Surrogate-model predictions

Formula & Symmetry & System & Method & Result \\
\hline
m-HfO$_{2}$ & - & $\mathrm{Nb_{Hf}}$–$\mathrm{As_{O}}$ & ML-estimated DFT-HSE06 & association energy (($\mathrm{As_{O}}$-$\mathrm{Nb_{Hf}}$) (q = -1) from $\mathrm{As_{O}}$ (q = -1) + $\mathrm{Nb_{Hf}}$ (q = 0), energy released on pairing) 0.54 eV \\
rutile TiO$_{2}$ & - & $\mathrm{Zn_{Ti}}$–$\mathrm{Ca_{Ti}}$ & surrogate DFT-HSE06 & association energy (neutral defects, energy released on pairing) 0.68 eV \\
alpha-quartz GeO2 & P3121 & Ni on Ge's site next to interstitial Li & estimated DFT-HSE06 & association energy (($\mathrm{Ni_{Ge}}$-$\mathrm{Li_{i}}$) (q = 0) from $\mathrm{Ni_{Ge}}$ (q = -1) + $\mathrm{Li_{i}}$ (q = +1), energy released on pairing) 1.26 eV \\
beta-Si$_{3}$N$_{4}$ & #176 & $\mathrm{La_{Si}}$–$\mathrm{La_{Si}}$ & surrogate DFT-HSE06 & association energy (($\mathrm{La_{Si}}$-$\mathrm{La_{Si}}$) (q = +1) from $\mathrm{La_{Si}}$ (q = 0) + $\mathrm{La_{Si}}$ (q = +1), energy released on pairing) 1.04 eV \\
beta-Ga2O3 & C2/m & interstitial Cl next to interstitial H & ML-predicted DFT-HSE06 & association energy (($\mathrm{Cl_{i}}$-$\mathrm{H_{i}}$) (q = +2) from $\mathrm{Cl_{i}}$ (q = +1) + $\mathrm{H_{i}}$ (q = +1), energy released on pairing) -0.03 eV \\
Si-I & - & $\mathrm{N_{i}}$–$\mathrm{F_{i}}$ & ML-DFT-HSE06 & association energy (($\mathrm{F_{i}}$-$\mathrm{N_{i}}$) (q = 0) from $\mathrm{F_{i}}$ (q = +1) + $\mathrm{N_{i}}$ (q = -1), energy released on pairing) 2.15 eV \\
monoclinic ZrO$_{2}$ & - & $\mathrm{Ni_{i}}$–$\mathrm{W_{Zr}}$ & ML-predicted DFT-HSE06 & association energy (($\mathrm{W_{Zr}}$-$\mathrm{Ni_{i}}$) (q = -2) from $\mathrm{W_{Zr}}$ (q = -1) + $\mathrm{Ni_{i}}$ (q = -1), energy released on pairing) 0.75 eV \\
alpha-Al2O3 & R-3c & C on O's site next to P on Al's site & estimated DFT-HSE06 & association energy (($\mathrm{C_{O}}$-$\mathrm{P_{Al}}$) (q = +1) from $\mathrm{C_{O}}$ (q = -1) + $\mathrm{P_{Al}}$ (q = +2), energy released on pairing) 3 eV \\